# Learned estimates of DFT results (not simulated directly)

Compound, Symmetry, Case, Theory, Remark, Result
Si-Al-Li-O glass (cation ratio Si:Al:Li = 76:14:10), -, -, ML-r²SCAN+rVV10, a learned potential made the glass, ΔEf -2.97 eV/atom
amorphous Ge13Sb27Te60, -, -, ML-r²SCAN+rVV10, a learned potential made the glass, E-modulus 21.4 GPa
PbSnTeSe, P4/nmm, "neutral Se-site vacancy (VSe), Se-rich regime", ML-r²SCAN+rVV10, -, E_f 2.51 eV
Cd2Zn2Te3S, C2, "neutral Zn-site vacancy (VZn), Zn-rich regime", ML-r²SCAN+rVV10, -, E_f 2.83 eV
ordered CuTe0.25S0.75, P3m1, (01-14) facet, ML-r²SCAN+D4, -, surface energy per unit area 0.40 J/m2
Sr2MnZrO6, Fm-3m, -, ML-r2SCAN meta-GGA, -, static εr 33.5
"InSb(110) [F-43m]/CaI2(0001) [P-3m1] interface, coincidence cell 2", -, -, ML-r²SCAN+rVV10 with HSE06 band edges, -, ΔEv (InSb relative to CaI2) 2.38 eV
triclinic BiNbO4, -, "substitutional In impurity at the Bi site (InBi), at the allowed chemical potentials that minimize its formation energy", ML-r²SCAN with HSE06 band edges, further charges may be stable, formation energy with the Fermi level at midgap 0.76 eV
Ga2AgAuSO3, Pnma, -, ML-HSE06 hybrid DFT, -, estimated electronic band gap 1.30 eV
Ag(001)/CaZrO3(001) (orthorhombic perovskite type), -, -, ML-r²SCAN+rVV10 with HSE06 band edges, -, ΦBn 2.01 eV
La3Mg3PtZn2, P-62m, -, ML-r2SCAN meta-GGA, -, ΔEf -0.49 eV/atom
lanthanum zirconium yttrium oxide glass (La0.43Zr0.4Y0.17O1.7), -, -, ML-r²SCAN+rVV10, a learned potential made the glass, E-modulus 104 GPa